Predictions of a model fitted to DFT for materials that may not exist (not first-principles results):

formula & space group & functional & predicted electronic band gap [eV] \\
\hline
NaBe2Rh2O4(RhO3) & I4/m, #87 & ML-r2SCAN & 1.36 \\
AuIn3O6 & P-1, #2 & ML-TASK & 2.17 \\
AlCr4AgSO8 & C2, #5 & ML-r2SCAN & 1.16 \\
Rh5IrZn3 & Imm2, #44 & ML-r2SCAN & 0.00 \\
Tc2As3 & C2/m, #12 & ML-r2SCAN & 0.00 \\
LiTa3Ti9N5 & P2/c & ML-r2SCAN & 0.00 \\
Ni9Sn & P-3m1, #164 & ML-r2SCAN & 0.00 \\
TeMo16SN6 & R-3m, #166 & ML-r2SCAN & 0.00 \\